{"formula": "K2MoO4", "sg": "C2/m, monoclinic", "xc": "ML-r2SCAN+rVV10", "conduction-band effective mass [m₀]": 3.7}
{"formula": "Sc3Ga3CoPt2", "sg": "F-43m, cubic", "case": "vacancy-mediated Sc self-diffusion, path: the easiest", "xc": "ML-HSE06 on a learned potential's paths", "migration energy barrier [eV]": 1.55}
{"formula": "Sr4Sc2Te4Os2O21(100)", "sg": "Cmc21, orthorhombic", "xc": "ML-r2SCAN meta-GGA", "E_vac − E_VBM [eV]": 4.24}
{"formula": "C2H8N6O2", "sg": "Pna21", "case": "(013) surface", "xc": "an ML model of the study of adsorption in HSE06+D4 (starting from r2SCAN's structures)", "ΔE_ads(HCOO) at the HSE06-D4 level [eV]": -0.36}
{"formula": "amorphous Si18H17N55Ni10 at 2.342 g/cm³", "xc": "ML-r2SCAN meta-GGA", "remark": "a learned potential made the glass", "DC dielectric constant": 7.6}
{"formula": "Co2GaGe2", "sg": "C2/c, monoclinic", "xc": "ML-r2SCAN meta-GGA", "ΔHf [eV atom⁻¹]": -0.02}
{"formula": "Sr3Ca3Pb2O8", "sg": "P1, triclinic", "xc": "ML-HSE06 hybrid DFT", "predicted Eg [eV]": 3.05}
{"formula": "β-Al0.5Ga1.5O3/β-In0.5Ga1.5O3 heterostructure, (001) orientation, at the in-plane lattice constant of β-AlIn0.25Ga0.75O3", "xc": "an ML model of a dielectric-dependent hybrid+SOC", "remark": "this method failed a lab check", "valence band discontinuity ΔEv (positive if higher in the first layer) [eV]": -0.14}